Surrogate-model predictions

Crystal & Functional & Remark & Work of separation [J/m²] \\
\hline
film of Cu(100) on ThNi$_2$(10-10) & ML-estimated r2SCAN+rVV10 & - & 3.8 \\
film of NdHg(111) on HfIr$_3$(111) & ML-estimated r2SCAN+rVV10 & - & 3.36 \\
Cr(110) on BaSO$_4$(100) & ML-estimated r2SCAN+rVV10 & this method failed a lab check: a work of adhesion's change between two substrates & 0.87 \\
film of LaRhO$_3$(100) on Ba$_3$As$_2$O$_8$(01-12) & ML-estimated r2SCAN+rVV10 & - & 1.4 \\
film of MgPSe$_3$(0001) on SrWO$_4$(101) & ML-estimated r2SCAN+rVV10 & - & 0.28 \\
P-6m2 MoP(0001) on Pm-3n V3Ge(111) & ML-estimated r2SCAN+rVV10 & - & 5.51 \\
film of YP(100) on ZnSnAs$_2$(100) & ML-estimated r2SCAN+rVV10 & this method failed a lab check: work of separation & 1.14 \\
I-42d ZnCN2(110) on Fm-3m SrCl2(110) & ML-estimated r2SCAN+rVV10 & - & 0.59 \\
R-3c NdAlO3(10-14) on R-3c LaAlO3(10-14) & ML-estimated r2SCAN+rVV10 & - & 3.68 \\
P21/c TaON(100) on Fm-3m K2SnCl6(100) & ML-estimated r2SCAN+rVV10 & - & 0.46 \\
film of Bi$_2$Ru$_2$O$_7$(100) on HfSi(210) & ML-estimated r2SCAN+rVV10 & - & 2.34 \\
film of V$_3$B$_2$(201) on ScAl$_3$(110) & ML-estimated r2SCAN+rVV10 & - & 3.57 \\